Surrogate-model predictions

formula  functional  remark  result
ErSb(100) (Fm-3m) on a Mo<sub>2</sub>N(001) (I4<sub>1</sub>/amd) substrate  ML-r²SCAN+rVV10  -  ideal work of separation (W<sub>sep</sub>) 2.7 J m⁻²
Pnma ScAlO3(110) on R-3c InF3(0001)  ML-r²SCAN+rVV10  -  ideal work of separation (W<sub>sep</sub>) 1.5 J m⁻²
Mo<sub>3</sub>Si(100) (Pm-3n) on a Cs<sub>2</sub>TeBr<sub>6</sub>(100) (Fm-3m) substrate  ML-r²SCAN+rVV10  this method failed a lab check: work of separation  ideal work of separation (W<sub>sep</sub>) 0.6 J m⁻²
TiAl(101) (P4/mmm) on a NaTlO<sub>2</sub>(10-14) (R-3m) substrate  ML-r²SCAN+rVV10  this method failed a lab check: work of separation  ideal work of separation (W<sub>sep</sub>) 3.9 J m⁻²
GdVO<sub>4</sub>(110) (I4<sub>1</sub>/amd) on a ZrO<sub>2</sub>(110) (Fm-3m) substrate  ML-r²SCAN+rVV10  -  ideal work of separation (W<sub>sep</sub>) 1.3 J m⁻²
NdB<sub>6</sub>(111) (Pm-3m) on a ZrTe<sub>2</sub>(0001) (P-3m1) substrate  ML-r²SCAN+rVV10  -  ideal work of separation (W<sub>sep</sub>) 0.5 J m⁻²
Cu(111) (Fm-3m) on a Co<sub>2</sub>MnSi(110) (Fm-3m) substrate  ML-r²SCAN+rVV10  -  ideal work of separation (W<sub>sep</sub>) 3.5 J m⁻²
Hf-terminated SrHfO<sub>3</sub>(010) (orthorhombic perovskite type) covered by Ca(001)  ML-r²SCAN+rVV10  this method failed a lab check: a work of adhesion's change between two substrates  separation work 1.1 J m⁻²
V(100) (Im-3m) on a Bi<sub>2</sub>GeTe<sub>4</sub>(0001) (R-3m) substrate  ML-r²SCAN+rVV10  this method failed a lab check: work of separation  ideal work of separation (W<sub>sep</sub>) 2.3 J m⁻²
Ir(110) (Fm-3m) on a Si(100) (Fd-3m) substrate  ML-r²SCAN+rVV10  this method failed a lab check: work of separation  ideal work of separation (W<sub>sep</sub>) 5 J m⁻²
P4/nmm CuMnAs(100) on P21/c Co2Al9(101)  ML-r²SCAN+rVV10  -  ideal work of separation (W<sub>sep</sub>) 2.6 J m⁻²
Co(100) (Fm-3m) on a HfZrO<sub>4</sub>(001) (P-1) [baddeleyite (001)] substrate  ML-r²SCAN+rVV10  this method failed a lab check: work of separation  ideal work of separation (W<sub>sep</sub>) 1.6 J m⁻²
NaI(100) (Fm-3m) on a MgO(100) (Fm-3m) substrate  ML-r²SCAN+rVV10  -  ideal work of separation (W<sub>sep</sub>) 0.2 J m⁻²
PtS(101) (P4<sub>2</sub>/mmc) on a LaAlO<sub>3</sub>(01-12) (R-3c) substrate  ML-r²SCAN+rVV10  -  ideal work of separation (W<sub>sep</sub>) 0.9 J m⁻²
BaO-terminated BaZrO<sub>3</sub>(001) (cubic perovskite type) covered by K(110)  ML-r²SCAN+rVV10  this method failed a lab check: a work of adhesion's change between two substrates  separation work 0.3 J m⁻²
Im-3m Cr(100) on Fm-3m HfB12(110)  ML-r²SCAN+rVV10  -  ideal work of separation (W<sub>sep</sub>) 5.6 J m⁻²